Surrogate-model predictions

α-Al2O3, O on Al's site next to a vacancy of Al by estimated HSE06 (remark: shallow levels aren't counted) -> transition level above valence band (+1/0) 1.13 eV
diamond cubic Si (Fd-3m), vanadium (V, which isn't a vacancy) on Si's site next to interstitial Si by ML-estimated hybrid DFT (HSE06) -> association energy (vanadium(Si)× + Siᵢ•• ⇌ (vanadium(Si)–Siᵢ)••, positive = bound) 1.49 eV
wurtzite GaN (P63mc), Cd on Ga's site next to Sb on Ga's site by surrogate HSE06 -> binding energy (positive if they attract) (between neutral defects) 3.64 eV
SnO (P4/nmm), C_int carrying total charge 0, tetragonal by ML-r2SCAN -> long-range migration barrier 1.26 eV
monoclinic HfO2, fluorine atom at an interstitial site paired with a Ni_i interstitial by ML-estimated HSE06 -> binding energy (positive if they attract) (between neutral defects) 2.64 eV
monoclinic ZrO2, Pt on interstitial sites carrying total charge +4 by ML-estimated r2SCAN -> migration barrier 3.47 eV
4H-SiC, Ga on C's site next to P on C's site by surrogate HSE06 -> energy gain upon Ga_C(+1) + P_C(+1) → Ga_C–P_C(+2) -0.16 eV
zinc-blende ZnS, Cr interstitial in the first coordination shell of the V_S defect by estimated HSE06 -> binding energy (positive if they attract) (v_S(0) + Cr_i(+1) → v_S–Cr_i(+1)) 1.21 eV
hexagonal La2O3, Fe on the La site beside an As atom occupying an O site by ML-HSE06 -> pair binding energy (As_O(+7) + Fe_La(0) → As_O–Fe_La(+7)) 1.41 eV
GaP (F-43m), Y_Ga with a neighbouring V_Ga in charge state -3, zinc-blende by ML-predicted r2SCAN -> migration barrier 2.35 eV
orthorhombic Si2N2O, Sn_i in the +2 charge state by ML-predicted HSE06 -> migration energy 0.93 eV
α-quartz SiO2, interstitial Cr atom paired with substitutional Sn on the Si site at nearest-neighbour distance by surrogate HSE06 -> energy released by the reaction Sn_Si(0) + Cr_i(+1) → Sn_Si–Cr_i(+1) 0.51 eV